SrxPb1−xSnO3 (x = 0.5)/KTaxNb1−xO3 (x = 0.75) heterostructure on BaTiO3(001) | an ML model of a dielectric-dependent hybrid + spin-orbit coupling (remark: this method failed a lab check) | conduction band step from Sr0.5Pb0.5SnO3 to KTa0.75Nb0.25O3: -0.52 eV
CaZn2Hf2O7·H2O (Aea2), Ca and Zn on each other's sites, charge: 0 | ML-r2SCAN | swap energy ΔE_swap for two nearby atoms: 1.81 eV
orthorhombic BaCuScTe3 (Cmcm, no. 63), Ba on the Cu site | ML-HSE06 (remark: further charges may be stable) | E(+/0) - E_VBM: 0.91 eV
K2CaV2O7 (P-4) | ML-r2SCAN (remark: without LO-TO splitting) | highest-frequency Γ mode without LO–TO splitting: 949 1/cm
tetragonal BaSi2S5 (I-42m, no. 121), B replacing Si | an ML model of the study of a defect (r2SCAN+rVV10, against HSE06's band edges, with one trapped carrier's self-interaction removed) (remark: further charges may be stable) | defect formation energy for a midgap Fermi level, minimized over the allowed atomic chemical potentials: 0.64 eV
tetragonal V3O6(AsO4) (P-4, no. 81), temperature: 300 K | ML-r2SCAN+U | isotope-pure lattice thermal conductivity (LTC): 4.5 W m-1 K-1
NaRb2TaTe4 (I-42m) | ML-HSE06 | estimated bandgap energy: 1.90 eV
Si0.87Sr0.13O1.87 glass | an ML model of a learned potential | ρ_mass: 2.50 g cm⁻³
Cs3LaBi2O6 (P-3m1) | ML-r2SCAN+rVV10 | estimated bandgap energy: 3.29 eV
amorphous Si89Mn11 oxide | an ML model of a learned potential | ρ_mass: 2.31 g cm⁻³
schafarzikite-type zinc antimonite(110) slab | ML-r2SCAN | surface energy σ: 0.33 J m⁻²
In(101)–KCl(001) interface | ML-r2SCAN+rVV10 with HSE06 band edges | n-type barrier height: 2.68 eV